About these data: all values are estimated by a machine-learned model of the named method and are neither calculated nor measured. Some random noise has been added.

The surrogate r2SCAN result for the interfacial segregation energy of the TaN/SiGe(110) heterointerface hosting interstitial Cu (remark: an idealized interface) is -1.62 eV.
The surrogate HSE06 functional places the defect-pair binding energy for wurtzite GaN containing P on the Ga sublattice and the Pt interstitial as nearest neighbours (remark: all defects neutral) at about 1.6 eV.
For the first-neighbour pair formed by substitutional P on the Te site and Co at an interstitial site in ZnTe (F-43m), surrogate HSE06 gives the neutral-pair binding energy (positive when the pair is more stable than its separate neutral parts) as 2.6 eV.
The table lists the surrogate HSE06 binding energy (energy released when two neutral defects form a neutral pair) for the Cr adatom and Ga substituting for Mo on neighbouring sites in monolayer MoSe2 as 2.7 eV.
The short answer is that the surrogate r2SCAN+rVV10 work of separation after relaxation for Bi(0001) on NiSi2(110) (fluorite structure) with Si at 10.6 atoms per nm² where the two meet (remark: this method has passed no lab check, and failed one on pairs that react) is 0.5 J/m2.
If surrogate r2SCAN+rVV10 is used for a layer of Ta(110) on a substrate of HfO2(001) (tetragonal zirconia structure) with 1.2e15 N atoms per square centimetre sandwiched between them (remark: this method failed a lab check: a work of adhesion's change between two substrates), the resulting work of separation (relaxed separated slabs minus the joined interface, per unit area, with the impurity on its preferred side) is 1.34 J/m².
The predicted pair binding energy (neutral charge states, negative if unbound) for one Fe atom in an interstitial position next to Ti substituting for N in orthorhombic Si2N2O, using surrogate HSE06, is 5.4 eV.
Using surrogate r2SCAN, we find that the segregation energy (negative when the best interface site is more stable than a site inside the semiconductor) for the amorphous HfSiO4/Si(001) interface with a single Al interstitial (remark: an idealized interface; a learned potential made the glass) is -2.1 eV.
Evaluating the binding energy (neutral pair relative to its separate neutral parts, positive if bound) for the nearest-neighbour pair of the Na interstitial and an extra B atom between lattice sites in Si with surrogate HSE06 gives 1.8 eV.
Note on Ru(0001) on TiO2(110) (rutile structure) with 5.2 atoms/nm² of P where the two meet (remark: not checked against measurements): work of separation with surrogate r2SCAN is about 0.45 J/m².
With the surrogate HSE06 functional, the binding energy (separated minus paired, all defects neutral) for one Mo atom in an interstitial position captured by a single P vacancy in zinc-blende GaP works out to 2.6 eV.
For a vacant site bordered by one Te in substitutional positions in germanium with the Ta interstitial attached, the interstitial detachment energy (cost of moving the added interstitial far from the cluster, all species neutral) at the surrogate HSE06 level of theory is 3.39 eV.
For reference, the surrogate HSE06 pair stabilization energy (energy saved by combining two neutral defects into a neutral complex) for an empty Ti lattice site with Ru on the Ti sublattice as its nearest neighbour in TiO2 (I41/amd) is 1.6 eV.
